Rough figures, taken from calculations and perturbed at random

ferroelectric orthorhombic hafnium dioxide, magnesium-on-hafnium substitution neighboring a silicon-on-hafnium substitution
functional: approximate HSE06 hybrid DFT
remark: some electrons of Mg_Hf–Si_Hf(-4) may be the host's own; Mg_Hf–Si_Hf(-4) may not be converged
ε(-4/-3) − Ev: 5.5 eV